ML-HSE06 with spin–orbit coupling predicts that the Ge/SiGe (Ge fraction 0.03125) heterojunction, coherently strained to (110)-oriented Ge0.9Sn0.1 (remark: this method failed a lab check) has an Ev(Ge) - Ev(Si0.96875Ge0.03125) of 0.50 eV.
ML-PBEsol gives Pd3CoSc4 (space group Im-3m, #229) an estimated Eg of 0.00 eV.